# Values estimated by a neural network for real and hypothetical materials

ML-r2SCAN+rVV10 predicts that Cd2PtSnSe4 [I-4, #82] has a formation energy from the elements of -0.43 eV/atom. ML-DFT-r2SCAN predicts that LaGa2 on Si(001), with segregated Bi has an energy per unit interface area of 0.69 J m-2. ML-DFT-HSE06 predicts that hafnium oxysulfide [P213, #198] has a high-frequency relative permittivity of 6.08. ML-r2SCAN+rVV10 predicts that Al2Cd7Te10 [C2] has a modulus of rigidity (G) of 14.8 GPa. ML-DFT-r2SCAN gives Y3Nb4Cr9Sn3W3 [R3m, #160] a predicted energy gap of 0.00 eV. ML-DFT-r2SCAN gives Sm3Cr3As8S17 [Pnma, #62] a me* of 1.93 mₑ. ML-DFT-r2SCAN predicts that La4O3Br4 [Pmm2, #25] has a predicted energy gap of 0.65 eV. ML-DFT-r2SCAN predicts that LaS on Ga2AsSb(110) has an energy per unit interface area of 0.48 J m-2. ML-DFT-r2SCAN gives the (118) surface of SrNb2O3 [I4/mmm] a γ_surf of 1.24 J m-2. ML-r2SCANh gives In5As3S3 [Pmm2] a predicted energy gap of 1.22 eV. ML-DFT-r2SCAN gives SrBPO5 [P3121] (remark: without LO-TO splitting) a highest optical phonon frequency at Γ of 1248 cm⁻¹. ML-r2SCAN+rVV10 with HSE06 band edges predicts that Ni3Ge (111) (Pm-3m)/Cu3NbSe4 (110) (P-43m) (remark: this method failed a lab check) has a ΦBn of 0.87 eV. ML-DFT-r2SCAN predicts that Li3RhAl4 [Im-3m] has a Drude plasma frequency of 5.79 eV. ML-DFT-r2SCAN gives the a-SiO2/a-HfO2 interface with Ho–Ta oxide interlayer (cation ratio 75:25) (remark: a learned potential made the glass; this method failed a lab check; the HfO2 is largely crystalline) a ΔVt of -0.235 V. ML-r2SCAN+rVV10 gives the Zn (0001)/1L-PtTe2 contact an unrelaxed work of separation W_sep of 0.58 J m-2. ML-DFT-r2SCAN gives Ba2SrWO6 [I4/m, #87] a modulus of rigidity (G) of 41.9 GPa. ML-DFT-HSE06 predicts that K3AuS2 [R32, #155] has a high-frequency relative permittivity of 3.29. ML-r2SCAN+rVV10 predicts that BaGa2Te2S2 [Cmmm, #65] has an effective mass of a hole (m*h) of 0.67 mₑ. ML-DFT-r2SCAN gives ScNb2Al [P4/mmm, #123] a Drude plasma frequency of 3.88 eV. ML-DFT-PBEsol predicts that the DyRh3Be2(013) surface [Imma, #74] has a γ_surf of 2.14 J m-2. ML-DFT-r2SCAN predicts that the RhAsO4(100) surface [C2/c, #15] has an ionization potential (IP) of 6.75 eV. ML-DFT-r2SCAN predicts that the (113) surface of Ba2Rh5Sn4 [Fmmm] has a vacuum work function of 3.59 eV. ML-DFT-r2SCAN gives the a-SiO2/a-HfO2 interface with W–Mg oxide interlayer (cation ratio 75:25) (remark: a learned potential made the glass; this method failed a lab check; the HfO2 is largely crystalline) a ΔVt of -0.194 V. ML-r2SCAN+U gives Y5Mo2O12 [Pbcn, #60] a me* of 4.9 mₑ. ML-r2SCAN+U gives CuMgLaO4 [Cmcm, #63] a total (electronic + ionic) dielectric constant of 24.8. ML-DFT-r2SCAN gives Fe76Zr14Ti10 metallic glass (remark: a learned potential made the glass) a formation energy per atom (E_form) of 0.05 eV/atom. ML-r2SCAN+rVV10 with HSE06 band edges predicts that Ca3V2O8 (100) (C2/m) on TiO2 (100) (P42/mnm) has a ΔEv (Ca3V2O8 relative to TiO2) of -0.46 eV. ML-r2SCAN+rVV10 predicts that amorphous Sn46Si29W15Zn10 oxide (remark: a learned potential made the glass) has a density of 5.17 g/cm³. ML-r2SCAN+rVV10 predicts that KBaVO4 [Pnma, #62] has an effective mass of a hole (m*h) of 4.2 mₑ. ML-r2SCAN with HSE06 band edges predicts that a Ge vacancy defect (VGe) in zirconium orthogermanate [I41/a, #88] (in the growth that favours it most) (remark: further charges may be stable) has a formation energy for EF in the middle of the band gap of 4.10 eV. ML-DFT-r2SCAN predicts that the Mn–Zr exchange defect in CaZrMnO5 [P-1, #2] (charge: 0) has a site-exchange energy for two neighboring atoms of 1.40 eV. ML-r2SCAN+U and HSE06 gives CrTa2O5N [P4/mmm] a total (electronic + ionic) dielectric constant of 41.5.